Formula & Symmetry & Method & g(EF) [per eV per atom] \\
\hline
OCa4Ga & Pmma & ML-DFT (r2SCAN) & 0.27 \\